Estimated by a model fitted to DFT

* m-HfO2, K_i-N_i pair: ML-HSE06 association energy for Fermi level at the host's own trapped hole's level (> 0 is attractive) -0.22 eV
* monoclinic Ga2O3, As_Ga-O_i pair: estimated HSE06 association energy for As_Ga²⁺ + O_i⁰ -> (As_Ga–O_i)²⁺ (> 0 is attractive) 0.08 eV
* α-Al2O3 in R-3c, Ca on Al's site next to Zn on Al's site: ML-HSE06 association energy for Ca_Al⁰ + Zn_Al⁰ -> (Ca_Al–Zn_Al)⁰ (> 0 is attractive) 0.58 eV
* h-BN in No. 194, V_B-K_i pair: ML-predicted HSE06 association energy for V_B²⁻ + K_i¹⁺ -> (V_B–K_i)¹⁻ (> 0 is attractive) 5.18 eV
* InGaZnO4 in No. 10, Hf_Ga-V_In pair, long-range-ordered alloy: surrogate HSE06 association energy for Hf_Ga¹⁺ + V_In⁰ -> (Hf_Ga–V_In)¹⁺ (> 0 is attractive) 0.2 eV
* 4H-SiC, B_Si-F_i pair: ML-predicted HSE06 association energy for B_Si¹⁻ + F_i¹⁺ -> (B_Si–F_i)⁰ (> 0 is attractive) 1.92 eV
* alpha-quartz SiO2, V_Si-H_i pair: estimated HSE06 association energy for V_Si²⁻ + H_i¹⁻ -> (V_Si–H_i)³⁻ (> 0 is attractive) 4.68 eV
* alpha-Ge, V_Ge-Be_i pair: surrogate HSE06 association energy for Fermi energy at mid-gap (> 0 is attractive) 2.54 eV
* wurtzite GaN, Cu_i-N_i pair: ML-estimated HSE06 association energy for Cu_i¹⁺ + N_i⁰ -> (Cu_i–N_i)¹⁺ (> 0 is attractive) 0.84 eV
* zinc-blende GaAs in F-43m, Ge on Ga's site next to interstitial C: estimated HSE06 association energy for Ge_Ga¹⁺ + C_i¹⁻ -> (Ge_Ga–C_i)⁰ (> 0 is attractive) 0.59 eV
* diamond cubic Si in No. 227, Te_Si-Na_i pair: surrogate HSE06 association energy for neutral defects (> 0 is attractive) 0.41 eV